Surrogate-model predictions

## baddeleyite-type hafnia, Se incorporated on the O sublattice next to a H interstitial
estimated HSE06 results
remark: shallow levels aren't counted
(+5/+3) transition level below the conduction band: 4.78 eV

## gallium(III) phosphide, S incorporated on the P sublattice next to Ti incorporated on the Ga sublattice
ML-predicted HSE06 results
remark: shallow levels aren't counted
(+2/+1) double donor level below the conduction band: 1.92 eV

## c-boron arsenide, F interstitial next to a H interstitial
ML-predicted HSE06 results
remark: shallow levels aren't counted
(0/-1) acceptor level below the conduction band: 0.29 eV

## 4H-silicon carbide, Ag incorporated on the Si sublattice next to Be incorporated on the Si sublattice
ML-estimated HSE06 results
remark: shallow levels aren't counted
(-3/-4) transition level below the conduction band: 0.64 eV

## C (Fd-3m), vacancy of C next to interstitial N
estimated HSE06 results
remark: shallow levels aren't counted
(0/-1) acceptor level below the conduction band: 2.66 eV

## IGZO (P2/m), W incorporated on the In sublattice next to a N interstitial, alloy in an ordered configuration
ML-HSE06 results
remark: shallow levels aren't counted
(+2/+1) double donor level below the conduction band: 0.66 eV

## alpha-aluminum oxide (R3̄c), Ga incorporated on the O sublattice next to Sn incorporated on the Al sublattice
ML-estimated HSE06 results
remark: shallow levels aren't counted
(+6/+4) transition level below the conduction band: 7.17 eV

## Cu2O (Pn-3m), W on Cu's site next to a vacancy of O
surrogate HSE06 results
remark: shallow levels aren't counted
(0/-1) acceptor level below the conduction band: 0.16 eV

## aluminum nitride, Mn incorporated on the Al sublattice next to a C interstitial
ML-HSE06 results
remark: shallow levels aren't counted
(-2/-3) triple acceptor level below the conduction band: 0.62 eV

## zinc-blende ZnS, Ba incorporated on the Zn sublattice next to a N interstitial
ML-estimated HSE06 results
remark: shallow levels aren't counted
(+1/0) donor level below the conduction band: 2.43 eV

## cubic scandia, La incorporated on the Sc sublattice next to Y incorporated on the Sc sublattice
estimated HSE06 results
remark: shallow levels aren't counted
(+1/0) donor level below the conduction band: 5.24 eV

## 2H-MoS2 (P63/mmc), Ba on Mo's site next to Re on Mo's site
estimated HSE06 results
remark: shallow levels aren't counted
(0/-1) acceptor level below the conduction band: 1.03 eV